Rough figures, taken from calculations and perturbed at random.

According to approximate DFT (r2SCAN), the relative energy (Si site in bulk-like Si0.25Ge0.75 vs. main interface site) for interstitial copper at the interface of germanium grown on (001)-oriented Si0.25Ge0.75 (2D concentration of 1.59×10¹⁴ atoms per cm²) (remark: another sort of site lies lower; the alloy is an ordered stand-in) equals about -0.38 eV.
The value we adopt for the approximate HSE06 with spin–orbit coupling conduction-band edge of Hg0.125Cd0.6875Mg0.1875Se above that of CdS0.6875Te0.3125 of CdS0.6875Te0.3125/Hg0.125Cd0.6875Mg0.1875Se on CdS0.125Se0.875(001) is -0.2 eV.
In this work, the binding energy of the complex for neutral pair from neutral constituents (> 0 is attractive) for a nearest-neighbor F_i–H_i pair in alpha-quartz O2Si (P3221) (remark: F_i can rearrange into a lower defect) at the approximate hybrid DFT (HSE06) level is 6.3 eV.
At the approximate DFT (r2SCAN) level, the unrelaxed work of separation for a W3Tc gate on a-SiO2 (remark: a learned potential made the glass) is about 1.91 J m-2.
The three-dimensional migration energy that approximate DFT (r2SCAN) assigns to diffusion of the B_Sc-V_Sc complex in bixbyite O3Sc2 (-3 charge state) is 3.17 eV.
The conduction-band edge of PtTeSe above that of PdS2 for a vertical PtTeSe/PdS2 heterostructure of monolayers, according to approximate r2SCAN+rVV10 with HSE06 band edges, is -0.4 eV.
Question: For Mg on Ga's site next to Zn on Ga's site in β-Ga2O3 (C2/m), what is the binding energy of the complex for neutral pair from neutral constituents (> 0 is attractive) in approximate hybrid DFT (HSE06)? Answer: 0.84 eV.
The unrelaxed work of separation obtained with approximate DFT (r2SCAN) for a crystalline Hf3MoN4 gate on a-ZrO2, with 4.5 interfacial O atoms per nm² (remark: a learned potential made the glass) is 5.77 J m-2.
Density functional theory with approximate hybrid DFT (HSE06) puts the energy of segregation to the interface from within GaN for the Al0.25Ga0.75N/GaN(0001) heterojunction with an interfacial Cu interstitial (2D concentration of 2.85×10¹⁴ atoms per cm²) at about -0.04 eV.
For the Ru (11-21) grain boundary with O at interstitial site 3, the segregation energy normalized by the number of defects expected from approximate r2SCAN (VASP, on a learned potential's structure, cutoff ev: 450, mesh ang: 32, semicore: True) is about -0.62 eV.
For the migration barrier in the (0 0 1) plane of diffusion of the Ge_La-V_La complex in hexagonal La2O3 (-2 charge state) (remark: The lowest form's or the saddle's largest moves, in the smaller cell and then in HSE06, add up to over 0.8 Å, so HSE06's value is less sure), approximate DFT (r2SCAN) yields about 1.91 eV.
According to approximate DFT (r2SCAN), the upper bound for the barrier height of long-range 3-D migration for chromium interstitial migration in α-quartz GeO2 (+2 charge state, unpaired electrons: 4) equals about 1.3 eV.
The approximate DFT (r2SCAN) energy of segregation to the interface from within In0.5Ga0.5P for substitutional C on the As or P site at the In0.5Ga0.5P/GaAs(001) heterointerface (2D concentration of 0.78×10¹⁴ atoms per cm²) is -0.25 eV.
In this work, the conduction-band edge of Hg0.625Zn0.375Se above that of MgSe for MgSe/Hg0.625Zn0.375Se on InP(001) at the approximate HSE06 with spin–orbit coupling level is -1.9 eV.
